crystal	functional	remark	form. energy [eV atom⁻¹]
non-crystalline Ta-doped SiO2 (12 cation % Ta)	ML-r2SCAN meta-GGA	a learned potential made the glass	-2.92
amorphous Ge23Si24Se35Te18	ML-r²SCAN+D3	a learned potential made the glass	-0.11
amorphous Y47Si29Al24 oxide	ML-r2SCAN meta-GGA	a learned potential made the glass	-3.40
non-crystalline germanium-silicon-tellurium-selenium (34 at.% Ge, 12 at.% Si, 23 at.% Te and 31 at.% Se)	ML-r²SCAN+D3	a learned potential made the glass	-0.08
amorphous Sb44Te56	ML-r²SCAN+D3	a learned potential made the glass	0.01
non-crystalline gallium-germanium-tellurium (23 at.% Ga, 21 at.% Ge and 56 at.% Te)	ML-r²SCAN+D3	a learned potential made the glass	-0.13
non-crystalline Ti-Si-Al-O (cation ratio Ti:Si:Al = 55:36:9)	ML-r2SCAN meta-GGA	a learned potential made the glass	-2.95
non-crystalline gallium-antimony-selenium (17 at.% Ga, 4 at.% Sb and 79 at.% Se)	ML-r²SCAN+D3	a learned potential made the glass	-0.19